formula & symmetry & method & v$_t$ [km/s] \\
\hline
Mg3AlZnIn3 & P-31m & ML-r²SCAN & 1.77 \\
Ti$_2$SnC (titanium tin carbide) & P6$_3$/mmc & ML-r²SCAN & 3.96 \\
Ni$_2$Rh$_2$Sc & C2/m & ML-r²SCAN & 2.81 \\
BaAu6Sb4 & P-6 & ML-r²SCAN & 1.119 \\
CuHfInSTe$_2$ & Cmcm & ML-r²SCAN & 1.96 \\
AlRhScZn & F$\bar{4}$3m & ML-r²SCAN & 2.65 \\
Ag$_4$HfSc & F$\bar{4}$3m & ML-r²SCAN & 2.11 \\
Al$_2$Au$_7$Cu$_3$ & P$\bar{1}$ & ML-r²SCAN & 1.38 \\
Fe$_3$Ge$_4$Ir & R3 & ML-r²SCAN & 2.46 \\
FeIrRhZr & Pmmm & ML-r²SCAN & 2.54 \\
Cr$_2$Cu$_2$La$_2$O$_4$Y & I4/mmm & ML-r2SCAN+rVV10 & 3.01 \\
Co$_6$SbSi$_2$ & P$\bar{6}$2m & ML-r²SCAN & 2.82 \\
Li$_3$TaO$_4$ (trilithium tantalate) & I4/mmm & ML-r²SCAN & 4.25 \\
Nb3MoZr2 & P4/mmm & ML-r²SCAN & 2.22 \\
Ba$_2$C$_2$Ca$_2$IrSb & R3m & ML-r2SCAN+rVV10 & 1.76 \\
NaTe4Mo10 & I4/mmm & ML-r²SCAN & 2.13 \\